{"compound": "amorphous In0.46Zn0.29Sn0.25O1.48", "method": "ML-r²SCAN", "remark": "a learned potential made the glass", "static dielectric constant": 15.4}
{"compound": "amorphous Ta2O5-TiO2-PbO (molar ratio 25:48.8:26.2)", "method": "ML-r²SCAN", "remark": "a learned potential made the glass", "static dielectric constant": 24.3}
{"compound": "amorphous Al2O3-HfO2-P2O5 (19.8 mol% HfO2 and 9.9 mol% P2O5, balance Al2O3)", "method": "ML-r²SCAN", "remark": "a learned potential made the glass", "static dielectric constant": 8.7}
{"compound": "amorphous ZnO-MgO-WO3 (molar ratio 66:25:9)", "method": "ML-r²SCAN", "remark": "a learned potential made the glass", "static dielectric constant": 13.1}